Predictions of a model fitted to DFT for known or invented materials (not simulated directly).

ML-HSE06+SOC run on interface of InN with InxGa1−xN (x = 0.125), coherently strained to (0001)-oriented GaN (remark: this method failed a lab check) finished: electron barrier from the first layer into the second = 1.02 eV
ML-r2SCAN meta-GGA run on triclinic Bi7Gd4B6H6 [#2] finished: plasma energy in r2SCAN = 2.35 eV
ML-HSE06 hybrid DFT run on orthorhombic ZnAcCsSe3 [#63], selenium vacancy defect (remark: further charges may be stable) finished: transition level above valence band (0/-1) = 2.87 eV
ML-r2SCAN+rVV10 run on 1L GeS in contact with Td-MoTe2 finished: unrelaxed work of separation = 0.31 J/m²
ML-r2SCAN meta-GGA run on interface between NiZr and amorphous HfO2 (remark: a learned potential made the glass) finished: unrelaxed work of separation = 3.29 J/m²
ML-r2SCAN with HSE06 band edges run on interface between Sc and β-Ga2O3 (001) (remark: this method failed a lab check) finished: electron barrier = -0.05 eV
ML-r2SCAN meta-GGA run on Sc2NiMg3 [Pmm2] finished: shear modulus = 27.5 GPa
ML-r2SCAN meta-GGA run on crystalline Mg3Mo on amorphous HfO2 with 2 O/nm² between them (remark: a learned potential made the glass) finished: unrelaxed work of separation = 2.86 J/m²
ML-r2SCAN+rVV10 run on Bi [R-3m], dilute Al solute finished: heat of solution from its element = 0.83 eV
ML-r2SCAN meta-GGA run on monoclinic SnTiZrO6 [#14], temperature: 300 finished: mean lattice thermal conductivity with one isotope of each element at 300 K by the Boltzmann equation in r2SCAN = 5.0 W/(m K)
ML-r2SCAN+rVV10 run on interface between Ni (001) and B-terminated TiB2 (0001) (remark: this method failed a lab check) finished: work of separation = 5.51 J/m²
ML-r2SCAN meta-GGA run on amorphous Na42Ga43Te15 (remark: a learned potential made the glass) finished: static dielectric constant = 16.1